# Predictions of a model fitted to DFT for materials that may not exist

P-3m1 Nd2O2Se(01-11) on I-42d MgGeP2(100)
functional: ML-r2SCAN+rVV10
remark: this method failed a lab check
work of separation (WoS): 0.80 J m-2

KYS2(10-14)/BAs(100) interface
functional: ML-r2SCAN+rVV10
remark: this method failed a lab check
work of separation (WoS): 0.87 J m-2